Values estimated by a neural network for possibly hypothetical materials

With ML-r2SCAN, we obtain for Hg6Si2S7 [Cmmm] (evaluated at temperature T = 300 K) a median free path of the heat carriers of 14.2 nm.